Surrogate-model predictions

Q: What does ML-predicted HSE06 give for In at the Hf position neighboring Ta at the Hf position in hafnia (HfO$_{2}$) in Pca2$_{1}$?
A: The pair binding energy (isolated defects minus complex) for (In$_{Hf}$–Ta$_{Hf}$)$^{2-}$ from In$_{Hf}^{-}$ + Ta$_{Hf}^{-}$ is -0.1 eV.